Machine-learning estimates, not calculations

At the surrogate r2SCAN+rVV10 level, a hexagonal Ti2InN (0001)/hexagonal ZnO (10-10) stack (remark: this method failed a lab check: work of separation) shows a work per unit area to separate the interface into two free surfaces of 3.31 J m-2.

At the surrogate r2SCAN+rVV10 level, an orthorhombic FeP2 (010)/hexagonal AlN (11-20) stack shows a work per unit area to separate the interface into two free surfaces of 2.07 J m-2.

At the surrogate r2SCAN+rVV10 level, Pnma MoGe2(001) on Cmce Ga(111) shows a work per unit area to separate the interface into two free surfaces of 2.69 J m-2.

According to surrogate r2SCAN+rVV10, a trigonal HfTe2 (0001)/cubic DyH2 (111) stack has a work per unit area to separate the interface into two free surfaces of 0.9 J m-2.